Estimates, from a fitted model

Columns: ML-estimated hardness [GPa]; ML-estimated linear thermal expansion coefficient [ppm/°C]; ML-estimated Young modulus [GPa]; ML-estimated volume per atom V₀ [Å³]
Se3Mo2 is 3.86 12.8 91 19.42
NdNi3C (space group Pm-3m) is 5.5 10.0 143 13.07
F is 0.52 44.1 8.9 15.15
Cd3S2Cl2 (space group #199) is 0.74 18.9 38.8 24.0
NdAlGe0.7Co0.3 is 5.8 12.0 128 20.8
Ta3Sn2 is 5.2 8.6 170 19.41
ZrVTaTiC5S is 22.2 7.9 368 11.17
Ga2Fe is 4.76 17.6 160 13.72
PdSi2 is 8.1 11.2 129 15.36
Nd2Ge2O7 is 7.8 8.2 148 13.26
Ti0.33Al0.67N is 24.9 7.2 396 9.62
B3Co7 is 11.6 11.3 280 8.99
Fe0.9Pt0.1Se is 1.98 17.7 55 18.57
HfO0.8S1.2 is 6.7 6.7 140 16.34
TlBr0.1Cl0.9 (space group #221) is 0.155 33.7 23.6 29.7
NbAl12Ir10 is 10.2 8.8 281 14.10
K3Sr3La3GeS11 is 2.20 17.2 53 26.9
GdGaNi0.1Co0.9 is 5.2 12.8 106 18.34
Cu0.01Te1.98Ir0.93Bi0.009Pt0.03S0.04In0.001 is 2.38 11.2 91 23.8
LiScC4H12 (space group #14) is 1.92 24.4 26.5 9.01
TaMoSc2 (space group #225) is 2.98 7.7 104 19.74
TiPtWC3 is 15.7 5.8 333 10.69
CrLiAg is 1.34 22.5 65 16.05
Fe5GeB2 is 11.1 10.8 245 10.22